Estimates for ideal, clean interfaces

crystal	theory	remark	result
CsCl-type HoHg(100)/tetragonal ZnGa2Se4(001) interface	ML-estimated r2SCAN+rVV10	this method failed a lab check: work of separation	work of separation (WoS) 3.02 J m-2
wurtzite CuI(11-20)/cubic Rb2PtCl6(100) interface	ML-estimated r2SCAN+rVV10	-	work of separation (WoS) 0.18 J m-2
tetragonal CuInS2(101)/tetragonal ZnSnP2(101) interface	ML-estimated r2SCAN+rVV10	-	work of separation (WoS) 1.21 J m-2
Ce(001) coating on Mg-terminated MgB2(0001)	ML-estimated r2SCAN+rVV10	this method has passed no lab check, and failed one on pairs that react	interfacial cleavage energy 1.88 J m-2
tetragonal CrO2(100)/cubic SrCl2(111) interface	ML-estimated r2SCAN+rVV10	this method failed a lab check: work of separation	work of separation (WoS) 0.66 J m-2
P63/mmc Dy(0001) on P63/mmc Nb2AlC(0001)	ML-estimated r2SCAN+rVV10	-	work of separation (WoS) 3.47 J m-2
trigonal ZrTe2(0001)/cubic LaPd3(100) interface	ML-estimated r2SCAN+rVV10	-	work of separation (WoS) 1.32 J m-2
cubic BaF2(111)/cubic HfO2(111) interface	ML-estimated r2SCAN+rVV10	-	work of separation (WoS) 0.65 J m-2
hexagonal Tc(0001)/rhombohedral Cs2O(0001) interface	ML-estimated r2SCAN+rVV10	this method failed a lab check: work of separation	work of separation (WoS) 0.61 J m-2
fcc Ag(110)/orthorhombic K2PtS2(001) interface	ML-estimated r2SCAN+rVV10	this method failed a lab check: work of separation	work of separation (WoS) 0.35 J m-2
Ca(111) coating on CaWO4(112)	ML-estimated r2SCAN+rVV10	this method failed a lab check: a work of adhesion's change between two substrates	interfacial cleavage energy 1.21 J m-2
Pm-3m YAg(111) on I4/m Ti5Te4(110)	ML-estimated r2SCAN+rVV10	-	work of separation (WoS) 1.28 J m-2
orthorhombic Si2N2O(010)/rhombohedral Fe2O3(0001) interface	ML-estimated r2SCAN+rVV10	-	work of separation (WoS) 2.48 J m-2
tetragonal TiAl(110)/cubic BaZrO3(110) interface	ML-estimated r2SCAN+rVV10	this method failed a lab check: work of separation	work of separation (WoS) 1.56 J m-2
hexagonal Ru(10-10)/orthorhombic MoP2(010) interface	ML-estimated r2SCAN+rVV10	-	work of separation (WoS) 3.68 J m-2
fcc Ni(110)/cubic ZrO2(111) interface	ML-estimated r2SCAN+rVV10	this method failed a lab check: work of separation	work of separation (WoS) 1.55 J m-2
P42/mnm IrO2(100) on P63/mmc MnAs(10-10)	ML-estimated r2SCAN+rVV10	-	work of separation (WoS) 2.43 J m-2
Au(111) coating on β-silicon nitride-type Si3N4(10−10)	ML-estimated r2SCAN+rVV10	this method failed its lab check	interfacial cleavage energy 1.37 J m-2
fcc Al(100)/cubic LaSe(100) interface	ML-estimated r2SCAN+rVV10	-	work of separation (WoS) 1.29 J m-2
rhombohedral NiS(02-21)/tetragonal Na2HgO2(110) interface	ML-estimated r2SCAN+rVV10	this method failed a lab check: work of separation	work of separation (WoS) 0.6 J m-2
Fm-3m Pb(110) on Pnma Cr3C2(001)	ML-estimated r2SCAN+rVV10	-	work of separation (WoS) 2.14 J m-2
cubic Nb3Sn(110)/orthorhombic V2B3(010) interface	ML-estimated r2SCAN+rVV10	-	work of separation (WoS) 5.12 J m-2
C49 ZrSi2(010)/orthorhombic Co2Si(001) interface	ML-estimated r2SCAN+rVV10	-	work of separation (WoS) 4.57 J m-2
orthorhombic Pd2B(110)/cubic CoGa(111) interface	ML-estimated r2SCAN+rVV10	-	work of separation (WoS) 3.39 J m-2
C2/m CoGe(001) on I-42m Cu2CdSiTe4(001)	ML-estimated r2SCAN+rVV10	this method failed a lab check: work of separation	work of separation (WoS) 1.58 J m-2
tetragonal Ti5Te4(100)/cubic LaS(100) interface	ML-estimated r2SCAN+rVV10	-	work of separation (WoS) 0.51 J m-2
Zr(0001) coating on HfSi(210)	ML-estimated r2SCAN+rVV10	this method has passed no lab check, and failed one on pairs that react	interfacial cleavage energy 3.78 J m-2
orthorhombic Pd3S(111)/cubic MgAu(110) interface	ML-estimated r2SCAN+rVV10	-	work of separation (WoS) 2.67 J m-2
I41md TaP(001) on Pm-3m SrHg(100)	ML-estimated r2SCAN+rVV10	-	work of separation (WoS) 2.7 J m-2
rutile RuO2(101)/zircon-type NbBO4(110) interface	ML-estimated r2SCAN+rVV10	this method failed a lab check: work of separation	work of separation (WoS) 1.43 J m-2
Cmcm TiSi2(021) on Pm-3m TiRe(100)	ML-estimated r2SCAN+rVV10	-	work of separation (WoS) 5.41 J m-2
orthorhombic YGe3(010)/tetragonal CsN3(100) interface	ML-estimated r2SCAN+rVV10	this method failed a lab check: work of separation	work of separation (WoS) 0.97 J m-2